Estimates, from a fitted model

Table. ML-estimated elastic constant c12 [gigapascals].
Cr5B is 120
LiClO3 is 15.8
RbCdC0.03F2.97 is 37.3
Mo3As3.8Ta3.2 is 160
Cr0.99Mn0.01 is 66
Cr5In0.9Sn2.1 is 52
Y3B3NiGe2 (P-62m, no. 189) is 71
TbAgK2Cl6 is 17.2